Learned estimates of DFT results for real and hypothetical materials.

Sb3Ag on amorphous ZrO2 with 2 O/nm² between them was studied in ML-r²SCAN (remark: a learned potential made the glass; this method failed a lab check), where its metal gate effective work function equals 4.76 eV.

Within ML-r²SCAN, ZnW deposited on a-Al2O3 (remark: a learned potential made the glass; this method failed a lab check) is found to have a metal gate effective work function of 3.93 eV.

largely disordered W3Sr deposited on a-Al2O3, interfacial oxygen 4.5 nm⁻² was studied in ML-r²SCAN (remark: a learned potential made the glass; this method failed a lab check), where its metal gate effective work function equals 3.16 eV.

Within ML-r²SCAN, crystalline NbAlC2 deposited on a-SiO2 (remark: a learned potential made the glass; this method failed a lab check) is found to have a metal gate effective work function of 3.76 eV.

SbW on amorphous ZrO2 was studied in ML-r²SCAN (remark: a learned potential made the glass; this method failed a lab check), where its metal gate effective work function equals 4.50 eV.

crystalline WZr deposited on a-ZrO2 was studied in ML-r²SCAN (remark: a learned potential made the glass; this method failed a lab check), where its metal gate effective work function equals 3.65 eV.

largely disordered La3Ti deposited on a-ZrO2 was studied in ML-r²SCAN (remark: a learned potential made the glass; this method failed a lab check), where its metal gate effective work function equals 3.52 eV.

Within ML-r²SCAN, crystalline Tc3Ta deposited on a-ZrO2 (remark: a learned potential made the glass; this method failed a lab check) is found to have a metal gate effective work function of 4.04 eV.